Surrogate-model predictions

Fluorine replacing an oxygen atom paired with an extra, interstitial iron atom in HfO2 [Pca21] was studied in surrogate HSE06 (remark: shallow levels aren't counted), where its location of ε(+4/+3) above the valence band edge equals 1.65 eV.
Within ML-estimated r2SCAN, Mn(i) [0] in GeO2 [P3121] (α-quartz) is found to have a kinetic barrier to long-range diffusion of 0.36 eV.
Within estimated HSE06, Mg on the Zr sublattice immediately neighbouring Te on the O sublattice in monoclinic ZrO2 is found to have a binding energy of the pair in charge state 0 of 2.3 eV.
Within estimated HSE06, the P-on-Te substitution and Ca at a site normally held by Cd side by side in sphalerite-type CdTe is found to have an energy lowering upon pairing, Ca_Cd(0) + P_Te(+1) → Ca_Cd–P_Te(+1) of 0.39 eV.
The first-neighbour pair formed by the P-on-Sn substitution and the Li_i defect in litharge-type SnO was studied in ML-predicted HSE06, where its energy lowering upon pairing, P_Sn(-1) + Li_i(+1) → P_Sn–Li_i(0) equals 0.73 eV.
The -2 state of Si(Zn) diffusing via V(Zn) in ZnSe [F-43m] (zinc-blende) was studied in ML-estimated r2SCAN, where its migration barrier equals 1.73 eV.
A Re atom occupying a W site paired with an extra, interstitial Mn atom in 2H-WS2 [P63/mmc] was studied in surrogate HSE06 (remark: shallow levels aren't counted), where its E(+2/+1) − E_VBM equals 0.38 eV.
A complex of a Co interstitial and an extra, interstitial O atom in hexagonal La2O3 was studied in surrogate HSE06 (remark: shallow levels aren't counted), where its location of ε(-1/-2) above the valence band edge equals 4.34 eV.